crystal & space group & case & theory & remark & result \\
\hline
Mn$_{3}$AlB$_{4}$ (130) & Pmmm & - & ML-r²SCAN & - & surface energy γ 1.93 J m⁻² \\
Lu$_{2}$Ni$_{3}$B$_{6}$ (110) & Cmmm & - & ML-r²SCAN & - & workfunction 4.12 eV \\
Mg$_{3}$BaO$_{4}$ & R3 & - & ML-r²SCAN & - & high-frequency dielectric constant ε$_{∞}$ (r2SCAN) 3.15 \\
Ni$_{3}$PtRh$_{10}$W$_{2}$ (301) & I4/mmm & - & ML-r²SCAN & - & workfunction 5.05 eV \\
Cu$_{2}$CdCS$_{4}$ (001) & I$\bar{4}$2m & from the bulk band edges & ML-r²SCAN & - & ionization potential 4.87 eV \\
Sc$_{5}$Ni$_{4}$Rh & P4/mmm & - & ML-r²SCAN & - & formation energy from the elements -0.59 eV atom⁻¹ \\
Sc$_{12}$Fe$_{6}$Ag & Ibam & - & ML-r²SCAN & - & formation energy from the elements 0.01 eV atom⁻¹ \\
Pb8Bi & I4/mmm & (110) surface & ML-r²SCAN & - & workfunction 3.88 eV \\
MgSnTe2 & P3m1 & at 300 K & ML-r²SCAN+rVV10 & - & isotopically pure lattice thermal conductivity 2.33 W/m-K \\
YNbO2(SO3)2 & Cmce & (110) surface, from the bulk band edges & ML-HSE & - & ionization potential 7.47 eV \\
SiB$_{3}$(100) [Imma] on Ga$_{2}$AsP(001) [P$\bar{4}$m2] [zincblende (100)] & - & - & ML-r²SCAN+rVV10 & this method failed a lab check & work of separation 2.43 J m⁻² \\
LaPtCu$_{2}$ (0001) & R3m & - & ML-r²SCAN & - & surface energy γ 1.14 J m⁻² \\
ZrNi$_{2}$Ga deposited on AlGaAs$_{2}$(001) & - & - & ML-r²SCAN with HSE06 band edges & this method failed a lab check & Schottky barrier Φ$_{n}$ 0.75 eV \\
B$_{2}$N$_{4}$SnZn & Pmn2$_{1}$ & - & ML-r²SCANh & - & ε$_{s}$ 11.2 \\
amorphous 77In$_{2}$O$_{3}$-15.9SiO$_{2}$-7.1WO$_{3}$ (mol%) & - & - & ML-r²SCAN+rVV10 & a learned potential made the glass & formation energy relative to the pure elements -1.93 eV atom⁻¹ \\
KCu$_{2}$NbS$_{4}$ (100) & Ama2 & - & ML-r²SCAN & - & ΔE_O* (r2SCAN) 1.65 eV \\
Ba$_{4}$SeS$_{3}$ & P4/mmm & - & ML-r²SCAN+rVV10 & without LO-TO splitting & highest optical phonon frequency at Γ 209 cm^-1 \\
natrotantite (Na$_{2}$Ta$_{4}$O$_{11}$) & - & tantalum-site vacancy ($\mathrm{V_{Ta}}$) & ML-r²SCAN with HSE06 band edges & further charges may be stable & acceptor ionization energy (0/-1) 1.88 eV \\
Rb$_{2}$SnGe$_{2}$O$_{7}$ & P$\bar{4}$2$_{1}$m & - & ML-r²SCAN+U, with HSE06's ε∞ & - & ε$_{s}$ 7.0 \\
bilayer TaSe2Cl2 & - & - & ML-r²SCAN+rVV10 & this method failed a lab check & work of separation 0.234 J m⁻² \\
CuS$_{2}$ (copper disulphide) & R$\bar{3}$m & - & ML-r²SCAN & - & ħω_p 4.59 eV \\
Au2Ga on SiGe(110) & - & - & ML-r²SCAN with HSE06 band edges & this method failed a lab check & Schottky barrier Φ$_{n}$ 0.89 eV \\
Ag$_{2}$ZnSnS$_{4}$(110) [I$\bar{4}$2m]/SiC$_{2}$N$_{4}$(111) [Pn$\bar{3}$m] stack & - & - & ML-r²SCAN+rVV10 with HSE06 band edges & - & valence band offset of Ag$_{2}$ZnSnS$_{4}$ with respect to SiC$_{2}$N$_{4}$ 1.26 eV \\
ZrTiOs$_{2}$ & Fm$\bar{3}$m & - & ML-r²SCAN & - & ħω_p 3.22 eV \\